# Surrogate-model predictions for materials that may not exist (not calculations)

Task: estimate the ML model of a learned potential result for a-Se0.45As0.42Ge0.13.
Answer: density 4.26 g/cm³

Q: What does an ML model of a learned potential give for amorphous Ga8As4Te73S15?
A: The density is 5.30 g/cm³.

Task: estimate the ML model of a learned potential result for amorphous Si55Y31La14 oxynitride with 19% N.
Answer: density 4.08 g/cm³

Q: What does an ML model of a learned potential give for a-Si0.65Al0.31Sc0.04O1.82?
A: The density is 2.38 g/cm³.

Q: What does an ML model of a learned potential give for a-Te0.82Sb0.11Ge0.07?
A: The density is 5.83 g/cm³.

Q: What does an ML model of a learned potential give for a-Te0.67S0.18Si0.1Ge0.05?
A: The density is 4.71 g/cm³.

Task: estimate the ML model of a learned potential result for amorphous As46Y35Ta19 oxynitride with 24% N.
Answer: density 5.45 g/cm³

Q: What does an ML model of a learned potential give for amorphous Si80Ta17Al3 oxynitride with 39% N?
A: The density is 3.67 g/cm³.

Task: estimate the ML model of a learned potential result for a-S0.52Ge0.27As0.21.
Answer: density 3.18 g/cm³

Task: estimate the ML model of a learned potential result for a-S0.65Si0.21Ge0.14.
Answer: density 1.92 g/cm³

Task: estimate the ML model of a learned potential result for a-Ga0.45Ge0.34Sb0.15S0.06.
Answer: density 4.94 g/cm³

Q: What does an ML model of a learned potential give for a-Si0.84Y0.16O1.92?
A: The density is 2.61 g/cm³.

Q: What does an ML model of a learned potential give for a-S0.49Te0.24Ge0.15Se0.12?
A: The density is 3.60 g/cm³.

Task: estimate the ML model of a learned potential result for amorphous Ge11Se57Si32.
Answer: density 3.41 g/cm³

Q: What does an ML model of a learned potential give for a-Se0.83As0.17?
A: The density is 4.15 g/cm³.

Task: estimate the ML model of a learned potential result for amorphous aluminum silicon oxynitride (Al0.6Si0.4O1.457N0.162).
Answer: density 2.69 g/cm³

Task: estimate the ML model of a learned potential result for a-Se0.66As0.3Si0.04.
Answer: density 4.08 g/cm³

Task: estimate the ML model of a learned potential result for a-S0.69Te0.14Ga0.1Si0.07.
Answer: density 2.89 g/cm³

Task: estimate the ML model of a learned potential result for a-Se0.41Ge0.27S0.2Ga0.12.
Answer: density 4.09 g/cm³

Task: estimate the ML model of a learned potential result for a-Al0.57Y0.22Si0.21O1.6.
Answer: density 3.34 g/cm³

Q: What does an ML model of a learned potential give for a-Se0.4Ge0.22As0.21Te0.17?
A: The density is 4.49 g/cm³.

Q: What does an ML model of a learned potential give for amorphous Si77Ga23 oxynitride with 6% N?
A: The density is 2.57 g/cm³.

Task: estimate the ML model of a learned potential result for amorphous Ta90Mg10 oxide.
Answer: density 6.09 g/cm³

Task: estimate the ML model of a learned potential result for a-Te0.63Si0.16Se0.16Sb0.05.
Answer: density 4.82 g/cm³

Task: estimate the ML model of a learned potential result for a-Se0.45Sb0.37Si0.1S0.08.
Answer: density 4.57 g/cm³

Task: estimate the ML model of a learned potential result for amorphous Ge26As22Si10Se42.
Answer: density 4.24 g/cm³

Q: What does an ML model of a learned potential give for a-Se0.43Si0.4Ga0.17?
A: The density is 3.83 g/cm³.

Q: What does an ML model of a learned potential give for amorphous Ge74Al19Y7 oxide?
A: The density is 3.39 g/cm³.

Q: What does an ML model of a learned potential give for amorphous silicon tantalum oxynitride (Si0.68Ta0.32O1.911N0.166)?
A: The density is 3.84 g/cm³.

Q: What does an ML model of a learned potential give for a-Ta0.65Y0.18Si0.17O2.23?
A: The density is 5.95 g/cm³.

Q: What does an ML model of a learned potential give for a-Si0.5Ta0.32Sc0.18O2.07?
A: The density is 4.12 g/cm³.

Q: What does an ML model of a learned potential give for a-La0.68Si0.32O1.66?
A: The density is 5.27 g/cm³.